Approximate values: calculated results with some random noise added.

The predicted conduction band offset (SrCaGe relative to BAs) for SrCaGe(001) deposited on BAs(110), using approximate r2SCAN+rVV10 with HSE06 band edges, is -0.27 eV.
Our approximate r2SCAN+rVV10 with HSE06 band edges estimate of the conduction band offset (GaN relative to B) for hexagonal GaN(10-10) deposited on B(01-12) is -0.63 eV.
The approximate r2SCAN+rVV10 with HSE06 band edges conduction band offset (MoSe2 relative to InGaP2) for P63/mmc MoSe2(0001) on P-4m2 InGaP2(112) [zincblende (110)] is about -0.37 eV.
The conduction band offset (Y2GeO5 relative to P) that approximate r2SCAN+rVV10 with HSE06 band edges assigns to Y2GeO5(20-1) deposited on P(010) is about 1.47 eV.
Turning to CoCr2O4(111) deposited on hexagonal MoTe2(0001), the approximate r2SCAN+rVV10 with HSE06 band edges conduction band offset (CoCr2O4 relative to MoTe2) amounts to about 1.43 eV.
The approximate r2SCAN+rVV10 with HSE06 band edges prediction for the conduction band offset (BaCu2S2 relative to NaYS2) of BaCu2S2(101) deposited on NaYS2(0001) is 1.10 eV.
The approximate r2SCAN+rVV10 with HSE06 band edges value of the conduction band offset (Sb2Te3 relative to C) for Sb2Te3(0001) deposited on cubic C(111) is about -3.43 eV.
For the conduction band offset (CuInO2 relative to CaNb2O4) of CuInO2(01-12) deposited on CaNb2O4(010), approximate r2SCAN+rVV10 with HSE06 band edges yields about -2.1 eV.
Estimated conduction band offset (BiOF relative to NaHF2) for BiOF(001) deposited on NaHF2(01-12) (approximate r2SCAN+rVV10 with HSE06 band edges): about -3.06 eV.
